{"formula": "K3BAs2", "sg": "C2/c, no. 15", "case": "K-site Sr (Sr_K), in the growth regime where the defect forms most readily", "xc": "ML-r2SCAN+rVV10 with HSE06 band edges", "remark": "further charges may be stable", "E_form (E_F at midgap) [eV]": 0.71}